Estimates for ideal, clean interfaces

MnBi(10-10) [P6<sub>3</sub>/mmc]/Ra(110) [Im-3m] junction; ML-predicted r2SCAN+rVV10; work of separation 1.22 J/m²
Ru(0001) [P6<sub>3</sub>/mmc]/TeO<sub>2</sub>(101) [P4<sub>1</sub>2<sub>1</sub>2] junction; ML-predicted r2SCAN+rVV10 (remark: this method failed a lab check: work of separation); work of separation 1.41 J/m²
NbTe<sub>2</sub>(20-1) [C2/m]/Zn<sub>2</sub>PN<sub>3</sub>(100) [Cmc2<sub>1</sub>] junction; ML-predicted r2SCAN+rVV10 (remark: this method failed a lab check: work of separation); work of separation 0.47 J/m²
Tl(0001) [P6<sub>3</sub>/mmc]/TiSe<sub>2</sub>(0001) [P-3m1] junction; ML-predicted r2SCAN+rVV10; work of separation 0.68 J/m²